Zn2AsPO7 (space group No. 8) / ML-r2SCAN / conduction-band effective mass: 0.4 m₀
C11H14F4O5 (space group No. 2) / ML-r2SCAN+rVV10 / conduction-band effective mass: 8 m₀
TmGa2GdO6 (space group C2/c) / ML-r2SCAN / conduction-band effective mass: 0.4 m₀
Sn2Al(SO4)2ClF2·4H2O (space group I4/m) / ML-r2SCAN / conduction-band effective mass: 1.6 m₀